Surrogate-model predictions

{"compound": "CuInTe₂ (001)/SnSe (010) [Cmcm]", "method": "ML-estimated r2SCAN+rVV10", "work of separation [J/m²]": 0.3}
{"compound": "Pa-3 PdAs2(110) on P6/mmm LaGa2(10-11)", "method": "ML-estimated r2SCAN+rVV10", "work of separation [J/m²]": 2}
{"compound": "NiSi (001)/CrB (111)", "method": "ML-estimated r2SCAN+rVV10", "work of separation [J/m²]": 3.72}
{"compound": "I4/mcm Fe2B(001) on Ibam Ba2ZnSb2(010)", "method": "ML-estimated r2SCAN+rVV10", "remark": "this method failed a lab check: work of separation", "work of separation [J/m²]": 1.45}
{"compound": "LaNi₂ (110)/LaZn (100)", "method": "ML-estimated r2SCAN+rVV10", "work of separation [J/m²]": 2.62}
{"compound": "CuAu (001)/TmIn₃ (100)", "method": "ML-estimated r2SCAN+rVV10", "work of separation [J/m²]": 2.85}
{"compound": "Ca₄As₂O (001)/BaAu₂P₄ (001)", "method": "ML-estimated r2SCAN+rVV10", "work of separation [J/m²]": 1.01}
{"compound": "P63/mmc Nd(0001) on Fm-3m YH2(111)", "method": "ML-estimated r2SCAN+rVV10", "work of separation [J/m²]": 1.73}
{"compound": "R-3m PtCoO2(0001) on P63/mmc Mg(10-10)", "method": "ML-estimated r2SCAN+rVV10", "work of separation [J/m²]": 4.5}
{"compound": "Ti₃AlC (111)/Na (100)", "method": "ML-estimated r2SCAN+rVV10", "work of separation [J/m²]": 1.43}
{"compound": "CuS (0001)/AlP (111)A", "method": "ML-estimated r2SCAN+rVV10", "remark": "this method failed a lab check: work of separation", "work of separation [J/m²]": 1.32}
{"compound": "TmIn₃ (110)/Ti (0001)", "method": "ML-estimated r2SCAN+rVV10", "work of separation [J/m²]": 2.92}
{"compound": "P4/nmm LaSF(101) on I-42d CdSnP2(110)", "method": "ML-estimated r2SCAN+rVV10", "work of separation [J/m²]": 0.87}
{"compound": "Pnma IrGe(011) on I4/mcm Hf2Ge(101)", "method": "ML-estimated r2SCAN+rVV10", "work of separation [J/m²]": 3.57}
{"compound": "Rh (001) in contact with wolframite-structured InTaO₄ (010)", "method": "ML-estimated r2SCAN+rVV10", "remark": "this method failed a lab check: a work of adhesion's change between two substrates", "work of separation [J/m²]": 1.8}
{"compound": "Ru (0001)/PtTe₂ (0001)", "method": "ML-estimated r2SCAN+rVV10", "work of separation [J/m²]": 2.1}